A fitted model's guesses for materials that may not exist (not simulated directly):

With ML-r²SCAN+rVV10, we obtain for Pnma NaMgF3(001) on I4/mmm BaO2(001) (remark: this method failed a lab check) a work of separation of 0.5 J/m². Calculations on the Au_Sr + Sr_Au antisite pair in tetragonal Au2 P2 Sr1 [I4/mmm, no. 139] (charge: 0) with ML-DFT (r2SCAN) yield an energy to exchange two nearby atoms of 2.7 eV. With ML-DFT (r2SCAN), we obtain for the (211) tetragonal Cu1 Ni1 S4 Zn2 surface [I-4, no. 82] a surface energy of 0.7 J/m2. Calculations on hexagonal Al1 C2 Hf3 [P63/mmc, no. 194] with ML-DFT (r2SCAN) (remark: without LO-TO splitting) yield a top optical phonon of 627 cm-1.